Estimates, from a fitted model

Columns: ML-estimated electrical resistivity [μΩ cm]; ML-estimated formation enthalpy [eV/atom]; ML-estimated volume per atom [Å^3]; ML-estimated bulk modulus [GPa]
EuGe3Cl, 109 -0.9 23.1 47.2
PrAl8Si0.2Au4.8, 39.3 -0.49 17.79 117
Fe3PdN (Pm-3m), 114 -0.14 11.54 175
C3Cd2N3Ti12, 69 -1.0 13.30 179
chromium cobalt carbide Cr0.9Co0.1C, 110 -0.07 8.59 270
tin ditelluride, 128 -0.21 31.5 29.0
CaOs0.1Fe1.9As2, 318 -0.58 17.17 65
Rh-Fe-Ga compound Rh2FeGa, 24.4 -0.51 13.44 210
Ge0.81Sn0.19, 48.8 0.02 24.5 70
osmium trioxide, 14.6 -1.0 12.65 188
Sr2Pr3O4, 52 -2.8 22.7 61
PbSi2, 67 0.21 25.3 65
Rh-Y compound Rh6Y, 23.8 -0.24 16.04 194
AsBiCoO, 95 -0.67 17.71 85
yttrium praseodymium phosphide YPr2P2 (I4/mmm), 77 -1.5 25.9 72
BaRhO2, 115 -1.9 16.29 92
cobalt nickel selenide Co0.5Ni0.5Se1.6, 240 -0.35 16.90 82
Ni15Si4, 37.7 -0.39 10.77 207
tantalum germanide Ta5Ge3, 115 -0.40 16.50 209
platinum aluminum silicide Pt5Al4Si, 38.6 -0.9 14.45 203
B2GdNi2Sn, 51 -0.52 13.60 147
europium palladium rhodium antimonide EuPd1.4Rh0.6Sb2, 62 -0.9 21.8 79
hafnium palladium oxide Hf4Pd2O, 282 -1.3 16.84 169
CaAs2Ru2, 41.2 -0.67 17.82 82